All results below come from a machine-learned surrogate that estimates what the named method would give; none is a calculation or measurement. Some random noise has been added.

Entry for the Sc2O3/Si3Ge (001) interface with one H atom in an interstitial position (remark: an idealized interface; a learned potential made the glass): ML-predicted r²SCAN interface segregation energy (lowest-energy interface site minus semiconductor bulk site) = about -0.7 eV.
In the case of one vanadium atom in an interstitial position at the plane of contact between MgIn and Si (100) (remark: an idealized interface), the interfacial segregation energy (energy at the preferred interface site, taking the semiconductor interior as zero) from ML-predicted r²SCAN is -0.9 eV.
For the binding energy (positive if they attract) (between neutral defects) for P_Al–V_La in rhombohedral perovskite AlLaO3, the ML-predicted HSE06 value is 5.2 eV.
For reference, the ML-predicted HSE06 binding energy E_b (> 0 is attractive) for neutral pair from neutral constituents for the N–Au complex (Nᵢ–Auᵢ) in rutile TiO₂ is 1.03 eV.
For reference, the ML-predicted HSE06 binding energy for neutral defects (energy cost of separating the pair) for the titanium–vacancy pair in Ge is 2.1 eV.
For the Cd (0001)/lithium niobate-type LiTaO3 (11-20) interface after the addition of 9.8 atoms of Cl per square nanometre (remark: this method failed a lab check: a work of adhesion's change between two substrates), ML-predicted r²SCAN+rVV10 gives the work of separation (relaxed separated slabs minus the joined interface, per unit area, with the impurity on its preferred side) as 0.7 J m⁻².
According to ML-predicted r²SCAN+rVV10, the interfacial work of separation (both surfaces relaxed, impurity retained by the one that binds it more strongly) for a layer of V (110) on a substrate of V-terminated 211 MAX-type V2AlC (0001) with B impurities at 4.4e14 cm⁻² sandwiched between them (remark: this method has passed no lab check, and failed one on pairs that react) equals about 5.8 J m⁻².
At the ML-predicted r²SCAN level, the segregation energy (negative when the best interface site is more stable than a site inside the semiconductor) for the IrSi/SiGe (110) interface with Be on the Si sublattice (remark: an idealized interface) is -1.1 eV.
Property: relaxed adhesion energy (work per area to split the interface, minimized over which surface keeps the impurity); system: the Rh (001)-on-spinel-type MgGa2O4 (001) interface carrying Al at 0.40 monolayer coverage (remark: not checked against measurements); ML-predicted r²SCAN value: 1.6 J m⁻².
For substitutional Ag on the Hf site next to interstitial Cu in ferroelectric orthorhombic hafnium oxide, we find the ML-predicted HSE06 pair binding energy (positive if bound) for neutral pair from neutral constituents to be 5.1 eV.
